MgCN₂(011̄2)/GaAs(110) heterojunction
functional: ML-r²SCAN+rVV10 with HSE06 band edges
valence-band edge of MgCN₂ above that of GaAs: -2.20 eV

Fm-3m NaI(100) on Fm-3m MgSe(100)
functional: ML-r²SCAN+rVV10 with HSE06 band edges
valence-band edge of NaI above that of MgSe: -0.96 eV

Pnma P2O5(100) on Pm-3m LaAlO3(110)
functional: ML-r²SCAN+rVV10 with HSE06 band edges
valence-band edge of P₂O₅ above that of LaAlO₃: -2.41 eV

R-3c NaNO3(10-11) on Pm-3m K3OCl(100)
functional: ML-r²SCAN+rVV10 with HSE06 band edges
valence-band edge of NaNO₃ above that of K₃OCl: -3.17 eV